{"compound": "NdTbCs₂Si₂S₈", "space_group": "P2₁/m, #11", "method": "ML-HSE06", "normal-incidence reflectivity from ε∞": 0.122}
{"compound": "magnesium manganese scandium oxide MgMnSc₂O₆", "space_group": "P2₁/c, #14", "method": "ML-HSE06", "normal-incidence reflectivity from ε∞": 0.137}
{"compound": "IrSrTeO₆", "space_group": "P312, #149", "method": "ML-HSE06", "normal-incidence reflectivity from ε∞": 0.112}
{"compound": "ordered InTe₀.₇₅S₀.₂₅", "space_group": "P6₃mc, #186", "method": "ML-r²SCAN and r²SCAN+rVV10", "normal-incidence reflectivity from ε∞": 0.232}